Task: estimate the ML-HSE06 result for K3Ti2Br9 (P21).
Answer: ion-clamped dielectric constant 3.26

Task: estimate the ML-r²SCAN and HSE06 result for Lu12Ta3TcO28 (C2).
Answer: ion-clamped dielectric constant 4.22

Task: estimate the ML-r2SCAN result for orthorhombic rubidium lithium aluminum antimonide (Rb2LiAlSb2) (Ibam).
Answer: electronic dielectric permittivity ε_el (r2SCAN meta-GGA) 6.62

Task: estimate the ML-r²SCANh result for monoclinic rubidium strontium titanium oxide (Rb2SrTi10O22) (Cm).
Answer: ion-clamped dielectric constant 4.50